Formula	Space group	Method	Direct absorption at 589 nm [per μm]
cesium lithium chromate	P21/m	ML-r2SCAN shifted to the HSE06 gap	0.0